Crystal, Space group, Case, Method, Remark, ΔHf (EF = E_VBM + Eg/2) [eV]
BeMgGe2As4, "I-4, #82", "Mg vacancy, growth conditions giving the lowest defect formation energy", ML-r2SCAN+rVV10 with HSE06 band edges, further charges may be stable, 1.49